Crystal & Space group & Method & Bulk modulus [GPa] \\
\hline
intermetallic Y4InGa2Rh2 & P-6m2, #187 & ML-r²SCAN & 83 \\
intermetallic Mg5Pt3 & P4/mmm, #123 & ML-r²SCAN & 93 \\